Estimates only: a machine-learned model predicted what each named method would give, and no value below is a calculation or measurement. Some random noise has been added.

With ML-DFT-HSE06, the complex binding energy (isolated defects minus complex) for neutral pair from neutral constituents for B on Ge's site next to interstitial Ni in diamond-cubic Ge (Fd-3m) is 1.1 eV.
Question: For Fe on Si's site next to interstitial Ta in diamond cubic Si (Fd-3m), what is the association energy (positive = bound) for neutral pair from neutral constituents in ML-DFT-HSE06? Answer: 2.4 eV.
In this work, the pairing energy (neutral defects, energy cost of separating the pair) for the (Zn_i + Cu_Si) complex in diamond cubic Si at the ML-DFT-HSE06 level is 2.1 eV.
When the defect in Si made by adding interstitial Au to a single Se3V defect (remark: all defects neutral) is treated with ML-DFT-HSE06, the stepwise interstitial binding energy is 3.0 eV.
We consider substitutional Ti paired with Al in an interstitial position (Ti(Ge)–Al(i)) in diamond-cubic germanium, for which the ML-DFT-HSE06 binding energy Eb for neutral defects (positive means attraction) is 1.2 eV.
The ML-DFT-HSE06 functional places the complex binding energy for neutral pair from neutral constituents (energy cost of separating the pair) for an oxygen-on-germanium substitution next to a selenium-on-silicon substitution in zinc-blende Si₀.₅Ge₀.₅ (an ordered alloy) at 2.1 eV.
We consider an interstitial Ti atom trapped by the BeV cluster in Si, for which the ML-DFT-HSE06 trap binding energy (last interstitial only, all species neutral, positive if trapped) is 3.0 eV.
The ML-DFT-HSE06 prediction for the total neutral-cluster binding energy of a single Sb2C2V defect in diamond-cubic Ge is 3.34 eV.
The ML-DFT-HSE06 number for the E_bind (energy released on pairing) for neutral defects of a vanadium substitutional complexed with a Na substitutional in diamond cubic silicon (Fd-3m) is 3.2 eV.
Applied to Ca replacing Ge neighboring Cd replacing Ge in zinc-blende Si0.5Ge0.5 (chemically ordered alloy), ML-DFT-HSE06 gives the E_bind (isolated defects minus complex) for neutral pair from neutral constituents as 0.98 eV.
If you need the pair binding energy (neutral pair from neutral constituents, energy cost of separating the pair) for the Zn_i-Nb_Si complex in diamond cubic silicon (Fd-3m), ML-DFT-HSE06 gives 3.5 eV.
Entry for a vacancy with three Bi and one As on neighbouring lattice sites in diamond-cubic Ge (Fd-3m): ML-DFT-HSE06 overall cluster binding energy (all species neutral, positive when more stable than the fully separated parts) = 6.2 eV.
What does ML-DFT-HSE06 give for the binding energy of the added interstitial of a single Hf interstitial attached to the GaV complex in diamond-cubic Ge (remark: all defects neutral)? 3.22 eV.
We consider the Nb_Ge–Cᵢ complex in α-Ge, for which the ML-DFT-HSE06 binding energy (positive if they attract) (between neutral defects) is 2.7 eV.
